Approximate values from a learned model for materials that may not exist:

[ML-DFT-r2SCAN] B₄CuK₇O₁₂ in No. 2: formation energy = -2.0 eV atom⁻¹